Estimates, from a fitted model

# ML-estimated fundamental gap [eV]; ML-estimated maximum zone-centre phonon frequency [meV]; ML-estimated bulk modulus K [gigapascals]; ML-estimated total thermal conductivity [W m⁻¹ K⁻¹]; ML-estimated Young's modulus [GPa]
Er3AlS6 is 2.98, 53.2, 79, 1.71, 88
As₃Be₃La is 0.31, 66.4, 80, 5.9, 132
Ca₀.₆Sr₁.₄Mn₃O₈ is 1.58, 86.7, 140, 2.74, 181
Dy₃Al₀.₅Si₀.₅Ge₀.₅S₇ is 2.59, 65.1, 74, 1.06, 87
AgGa₀.₈₅Al₀.₁₅O₂ is 2.60, 87.5, 160, 4.04, 132
HgCl₀.₃O₀.₇ is 2.29, 72.4, 50, 1.17, 36.8
Y₂Mo₄O₁₁ (space group C2/c) is 0.99, 101, 150, 4.76, 187
LuAgTe2 is 1.20, 19.0, 45, 0.95, 55
P₁₆H₁₄Mg₃F₁₂ is 3.56, 275, 15, 2.46, 26.3
GeS₀.₉₈O₀.₀₂ is 1.62, 44.4, 37, 1.87, 52
YZn4Sn4As7P2 is 0.83, 41.2, 63, 1.77, 81
Ga0.9In0.1As0.134Sb0.866 is 0.61, 30.5, 58, 5.7, 78
Er₀.₉₆Eu₀.₀₄TaO₄ (space group P2/c) is 5.11, 102, 170, 3.01, 189
Ga₂GeSe is 1.17, 35.6, 64, 5.3, 81
KTbO2 is 5.42, 57.4, 90, 4.68, 132
RbTmGeS₄ is 3.09, 52.7, 28, 1.23, 38.9
CsHgBr₀.₁Cl₂.₉ is 2.90, 31.4, 31, 0.54, 30.3
KYbO₂ is 4.47, 62.7, 90, 4.29, 128
CsInRu₂O₆ is 0.67, 92.3, 90, 2.82, 99
Sr3Co2(PO4)4 is 3.19, 148, 68, 2.18, 89
In₀.₅₃Ga₀.₃₇Al₀.₁P₀.₀₁As₀.₉₉ is 0.96, 44.2, 66, 4.75, 85
Na4GeS4 is 3.31, 51.0, 27, 1.40, 30.9
LiInMo₀.₅₂W₁.₄₈O₈ is 3.59, 116, 110, 2.60, 112
SrLu₆Sn₇O₂₄ is 4.80, 95.1, 200, 2.28, 234
Ti₀.₉₆Mo₀.₀₄H₅Ga₅Br₃ is 2.61, 214, 19, 1.96, 30.3
InCoO₂F₄ is 2.43, 104, 31, 2.46, 56
Cs₃Dy₂Br₉ is 5.07, 23.9, 14, 0.477, 19.7
Cr₀.₉Co₀.₁Cl₃ (space group C2/m) is 2.26, 48.2, 22, 1.81, 36.4
KAl₀.₈Te₁.₂O₆ is 3.63, 110, 90, 3.39, 121
Cs₄CuI₆ is 3.28, 16.2, 11, 0.414, 14.7
Cd0.1Mg0.9O is 5.84, 74.3, 150, 7.6, 257
Sr₀.₁₅Ni₀.₈₅F₂ is 5.47, 67.3, 100, 3.40, 101